The numbers that follow are not calculations or measurements: all are machine-learned estimates of what the specified method would give. Some random noise has been added.

With exchange and correlation described by ML-estimated HSE06, the neutral complex binding energy for a pair of adjacent defects in Si (Fd-3m) comprising Te occupying one Si site and Al occupying one Si site is 2.39 eV.
Going by ML-estimated HSE06, the pair dissociation energy (energy needed to split the neutral pair into isolated neutral defects) for a defect pair in SiGe, ordered as zinc blende (the real alloy is random) with the Pd_i defect next to the Pd interstitial should be 1.13 eV.
According to ML-estimated HSE06, the defect-defect binding energy for substitutional Ag on the Si site next to W substituting for Si in silicon (remark: all defects neutral) equals 0.6 eV.
For the incremental interstitial binding energy for the vacancy-dopant cluster Sn2V in Ge (Fd-3m) after capturing Ta at an interstitial site (remark: all defects neutral), the ML-estimated HSE06 value is 2.92 eV.
The value we adopt for the ML-estimated HSE06 association energy (energy released on pairing, with all species neutral) of the first-neighbour pair formed by substitutional Se on the Ge site and Hf occupying one Ge site in SiGe (F-43m) is 0.8 eV.
Note on Hf at an interstitial site added to the BiV cluster in Si: trapping energy (energy released when the neutral cluster binds one more neutral interstitial) with ML-estimated HSE06 is about 3.4 eV.
Density functional theory with ML-estimated HSE06 puts the total binding energy for the Be3SnV complex in Si (Fd-3m) (remark: all defects neutral) at about 5.3 eV.
ML-estimated HSE06 predicts the binding energy (cost of moving the two defects far apart, all species neutral) for the nearest-neighbour configuration of one Re atom in place of a host Ge atom and a substitutional Ta atom in Ge (Fd-3m) to be 2.1 eV.
For the pair stabilization energy (energy saved by combining two neutral defects into a neutral complex) for a complex of one Be atom in place of a host Si atom and the Ge_Si substitutional defect at nearest-neighbour separation in silicon, the ML-estimated HSE06 value is about 0.7 eV.
Note on Co occupying one Ge site and Li occupying one Si site side by side in SiGe (remark: all defects neutral): binding energy with ML-estimated HSE06 is 0.99 eV.
System: the Hf interstitial with a single H interstitial as its nearest neighbour in SiGe (F-43m); functional: ML-estimated HSE06; binding energy (energy released when two neutral defects form a neutral pair): 1.68 eV.
The ML-estimated HSE06 number for the pair stabilization energy (energy saved by combining two neutral defects into a neutral complex) of the Sc_i defect immediately neighbouring the Cu interstitial in Si (Fd-3m) is about 0.8 eV.
As for one Cl atom in an interstitial position trapped by the dopant-decorated vacancy S2V in Si (Fd-3m), the incremental binding energy (separate cluster and interstitial minus the combined complex, all neutral) with ML-estimated HSE06 comes out at 3.84 eV.
ML-estimated HSE06 pair binding energy (neutral charge states, negative if unbound) for a single Zr atom replacing Si with Au on the Si sublattice as its nearest neighbour in SiGe: 0.4 eV.
With exchange and correlation described by ML-estimated HSE06, the neutral complex binding energy for vanadium on a host lattice site immediately neighbouring one B atom in an interstitial position in Si (Fd-3m) is 2.1 eV.
